A fitted model's guesses for real and hypothetical materials:

Calculations on Rb4As21I (Cmcm, #63) with ML-r2SCAN+rVV10 shifted to the HSE06 gap yield a birefringence at 589 nm of 0.35.
With ML-r2SCAN shifted to the HSE06 gap, we obtain for MgCdS2 (P-4m2, #115) a birefringence at 589 nm of 0.0107.